Machine-learning estimates for real and hypothetical materials (not first-principles results).

We ran ML-r2SCAN+rVV10 on Sc9Ga4Bi3Au4 [Ima2] and found that its estimated VBM–CBM gap is 0.00 eV.